Surrogate-model predictions

{"compound": "cobalt monoboride (110) (Pnma)/gold(100) (Fm-3m)", "method": "ML-r2SCAN+rVV10", "work of separation [J/m2]": 2.9}
{"compound": "P63/mmc MoSe2(0001) on I4/mmm Bi2O2Se(101)", "method": "ML-r2SCAN+rVV10", "work of separation [J/m2]": 0.4}
{"compound": "thallium(0001)/zinc aluminate (001)", "method": "ML-r2SCAN+rVV10", "remark": "this method failed a lab check: a work of adhesion's change between two substrates", "work of separation [J/m2]": 0.5}
{"compound": "C2/m CuAl(001) on Pnma SrNbO3(100)", "method": "ML-r2SCAN+rVV10", "work of separation [J/m2]": 2}
{"compound": "tungsten trioxide (001) (P4/nmm)/SrTiN2(001) (P4/nmm)", "method": "ML-r2SCAN+rVV10", "work of separation [J/m2]": 0.9}
{"compound": "Co2MnGa(111) (Fm-3m)/Ru5Si3(010) (Pbam)", "method": "ML-r2SCAN+rVV10", "work of separation [J/m2]": 4.8}
{"compound": "copper monotelluride (001) (Pmmn)/ZrW2(110) (Fd-3m)", "method": "ML-r2SCAN+rVV10", "work of separation [J/m2]": 2.4}
{"compound": "LaMg(100) (Pm-3m)/AlInAs2(100) (P-4m2) [zincblende (110)]", "method": "ML-r2SCAN+rVV10", "remark": "this method failed a lab check: work of separation", "work of separation [J/m2]": 1.9}
{"compound": "gallium arsenide (100) (F-43m)/barium calcium tungstate (001) (I4/m)", "method": "ML-r2SCAN+rVV10", "work of separation [J/m2]": 1.5}
{"compound": "titanium(10-10) (P63/mmc)/ScNi2(111) (Fd-3m)", "method": "ML-r2SCAN+rVV10", "work of separation [J/m2]": 5}
{"compound": "indium bismuthide (001) (P4/nmm)/ThGe(100) (Fm-3m)", "method": "ML-r2SCAN+rVV10", "work of separation [J/m2]": 0.8}
{"compound": "MgCu2(110) (Fd-3m)/Co2MnAl(110) (Fm-3m)", "method": "ML-r2SCAN+rVV10", "work of separation [J/m2]": 3.2}
{"compound": "ErMg(100) (Pm-3m)/diplatinum silicide (100) (I4/mmm)", "method": "ML-r2SCAN+rVV10", "work of separation [J/m2]": 3.8}
{"compound": "KLaO2(0001) (R-3m)/boron phosphide (111)B (F-43m)", "method": "ML-r2SCAN+rVV10", "work of separation [J/m2]": 0.7}
{"compound": "PbTi3O7(001) (P21/m)/gallium selenide (0001) (P-6m2)", "method": "ML-r2SCAN+rVV10", "work of separation [J/m2]": 0.4}
{"compound": "Pnma CaSnO3(010) on Pm-3m KNiF3(100)", "method": "ML-r2SCAN+rVV10", "work of separation [J/m2]": 2.2}
{"compound": "CuZn(110)/C49-type titanium disilicide (001)", "method": "ML-r2SCAN+rVV10", "remark": "this method has passed no lab check, and failed one on pairs that react", "work of separation [J/m2]": 2.6}
{"compound": "gold(111) (Fm-3m)/silver gallium telluride (101) (I-42d)", "method": "ML-r2SCAN+rVV10", "remark": "this method failed a lab check: work of separation", "work of separation [J/m2]": 1}
{"compound": "SrNb4O6(001) (P4/mmm)/PdCoO2(01-12) (R-3m)", "method": "ML-r2SCAN+rVV10", "work of separation [J/m2]": 1.8}
{"compound": "Cmcm Pd3Te2(010) on Pm-3m KMgH3(100)", "method": "ML-r2SCAN+rVV10", "remark": "this method failed a lab check: work of separation", "work of separation [J/m2]": 0.8}
{"compound": "yttrium oxyfluoride (0001) (R-3m)/MgPSe3(0001) (R-3)", "method": "ML-r2SCAN+rVV10", "work of separation [J/m2]": 0.4}
{"compound": "hafnium(0001)/Si-terminated pentatungsten trisilicide (110)", "method": "ML-r2SCAN+rVV10", "remark": "this method has passed no lab check, and failed one on pairs that react", "work of separation [J/m2]": 3.7}
{"compound": "tantalum(V) nitride (001) (Cmcm)/Cu2HgGeS4(110) (I-42m)", "method": "ML-r2SCAN+rVV10", "work of separation [J/m2]": 1.1}
{"compound": "P-62m Pd2Si(10-10) on P63/mmc Re(0001)", "method": "ML-r2SCAN+rVV10", "work of separation [J/m2]": 3.9}
{"compound": "silver(001)/β-silicon nitride-type silicon nitride (10−10)", "method": "ML-r2SCAN+rVV10", "remark": "this method failed its lab check", "work of separation [J/m2]": 0.9}
{"compound": "gold(110) (Fm-3m)/potassium antimonide (10-10) (P63/mmc)", "method": "ML-r2SCAN+rVV10", "remark": "this method failed a lab check: work of separation", "work of separation [J/m2]": 1.3}
{"compound": "cobalt(0001)/strontium molybdate(IV) (110)", "method": "ML-r2SCAN+rVV10", "remark": "this method has passed no lab check, and failed one on pairs that react", "work of separation [J/m2]": 2}
{"compound": "Pm-3m ScAl3(100) on Fm-3m Al(110)", "method": "ML-r2SCAN+rVV10", "work of separation [J/m2]": 2}
{"compound": "dicobalt boride (101) (I4/mcm)/magnesium silicon nitride (100) (Pna21)", "method": "ML-r2SCAN+rVV10", "remark": "this method failed a lab check: work of separation", "work of separation [J/m2]": 2.5}
{"compound": "vanadium aluminum carbide (0001) (P63/mmc)/YCu5(10-10) (P6/mmm)", "method": "ML-r2SCAN+rVV10", "work of separation [J/m2]": 3.6}
{"compound": "V3Ge(100) (Pm-3n)/Nb3Si2(100) (P4/mbm)", "method": "ML-r2SCAN+rVV10", "work of separation [J/m2]": 4.5}
{"compound": "lanthanum dihydride (111) (Fm-3m)/arsenic telluride (100) (C2/m)", "method": "ML-r2SCAN+rVV10", "remark": "this method failed a lab check: work of separation", "work of separation [J/m2]": 1.5}